Machine-learning estimates, not calculations

According to surrogate r2SCAN+rVV10, Pm-3m BaMoO3(111) on Fm-3m Ag(110) has a W_sep of 1.82 J/m2. According to surrogate r2SCAN+rVV10, Y₃Ge₅ (011) on a RbH (110) substrate (remark: this method failed a lab check: work of separation) has a W_sep of 0.89 J/m2. At the surrogate r2SCAN+rVV10 level, PaAs (100) on a MoP₂ (010) substrate shows a W_sep of 1.65 J/m2. According to surrogate r2SCAN+rVV10, Pnma Ru2Si(010) on F-43m GaSb(110) (remark: this method failed a lab check: work of separation) has a W_sep of 2.41 J/m2. According to surrogate r2SCAN+rVV10, Be (0001) bonded to Ti-terminated Ti₅Si₃ (101̄1) (Mn5Si3 type) (remark: this method has passed no lab check, and failed one on pairs that react) has a W_sep of 3.01 J/m2. At the surrogate r2SCAN+rVV10 level, Dy (0001) on a PbSe (100) substrate (remark: this method failed a lab check: work of separation) shows a W_sep of 1.89 J/m2. According to surrogate r2SCAN+rVV10, BaAgSb (112̄0) on a CaBr₂ (110) substrate has a W_sep of 0.42 J/m2. According to surrogate r2SCAN+rVV10, PtSb (101̄1) on a MoB (001) substrate has a W_sep of 2.67 J/m2. At the surrogate r2SCAN+rVV10 level, PtSe₂ (0001) on a ThNiSn (110) substrate (remark: this method failed a lab check: work of separation) shows a W_sep of 1.47 J/m2. According to surrogate r2SCAN+rVV10, Co₂Si (001) on a Zn (101̄0) substrate has a W_sep of 2.77 J/m2. According to surrogate r2SCAN+rVV10, GaP (110) on a Cu₂S (100) substrate has a W_sep of 0.79 J/m2. According to surrogate r2SCAN+rVV10, Gd₂BiO₂ (001) on a BaHCl (101) substrate (remark: this method failed a lab check: work of separation) has a W_sep of 1.02 J/m2. According to surrogate r2SCAN+rVV10, NiAl (110) bonded to CaSnO₃ (001) (orthorhombic perovskite type) (remark: this method failed a lab check: a work of adhesion's change between two substrates) has a W_sep of 2.01 J/m2. At the surrogate r2SCAN+rVV10 level, CaIr₂P₂ (0001) on a KPrO₂ (0001) substrate shows a W_sep of 0.72 J/m2. At the surrogate r2SCAN+rVV10 level, Y₄C₅ (110) on a Co₂Si (100) substrate shows a W_sep of 3.42 J/m2. At the surrogate r2SCAN+rVV10 level, RuAl₂ (001) on a RbHoSe₂ (101̄4) substrate shows a W_sep of 1 J/m2. According to surrogate r2SCAN+rVV10, I222 Ag2BaSnS4(001) on F-43m CuI(110) has a W_sep of 0.37 J/m2. At the surrogate r2SCAN+rVV10 level, ZrRh₃ (111) on an AuSn₄ (010) substrate shows a W_sep of 2.77 J/m2. At the surrogate r2SCAN+rVV10 level, Fe₄N (100) on a MgAs₄ (100) substrate (remark: this method failed a lab check: work of separation) shows a W_sep of 2.57 J/m2. At the surrogate r2SCAN+rVV10 level, Fd-3m ZnRh2O4(110) on Pa-3 PtAs2(110) shows a W_sep of 2.49 J/m2. According to surrogate r2SCAN+rVV10, Dy₂O₃ (110) on a cubic CdSe (110) substrate has a W_sep of 0.67 J/m2. According to surrogate r2SCAN+rVV10, P63mc BeO(11-20) on F-43m BP(110) has a W_sep of 0.3 J/m2. At the surrogate r2SCAN+rVV10 level, MgSiAs₂ (001) on a MoO₃ (100) substrate shows a W_sep of 0.81 J/m2. According to surrogate r2SCAN+rVV10, Ir (001) bonded to HfSiO₄ (101) (zircon type) (remark: this method failed a lab check: a work of adhesion's change between two substrates) has a W_sep of 1.83 J/m2. According to surrogate r2SCAN+rVV10, MnPt (001) on a Ba₃In₂O₆ (001) substrate (remark: this method failed a lab check: work of separation) has a W_sep of 1.48 J/m2. At the surrogate r2SCAN+rVV10 level, ScPt (110) on a Zr (0001) substrate shows a W_sep of 3.08 J/m2. According to surrogate r2SCAN+rVV10, Ag(111) on Re-ended ReB2(0001) (rhenium diboride structure) (remark: this method has passed no lab check, and failed one on pairs that react) has a W_sep of 2.98 J/m2. At the surrogate r2SCAN+rVV10 level, Ir₃Si (001) on a PrMg (100) substrate shows a W_sep of 4.25 J/m2. At the surrogate r2SCAN+rVV10 level, Fm-3m Co2MnGa(110) on I4/mmm Nd2O2Te(103) (remark: this method failed a lab check: work of separation) shows a W_sep of 1.48 J/m2. At the surrogate r2SCAN+rVV10 level, CuMnAs (100) on a TiW (100) [bcc (100)] substrate shows a W_sep of 3.26 J/m2. According to surrogate r2SCAN+rVV10, ZrTe₃ (001) on a BaO₂ (001) substrate (remark: this method failed a lab check: work of separation) has a W_sep of 0.4 J/m2. At the surrogate r2SCAN+rVV10 level, Fe₂B (101) on a La₂O₂Se (011̄1) substrate (remark: this method failed a lab check: work of separation) shows a W_sep of 1.62 J/m2.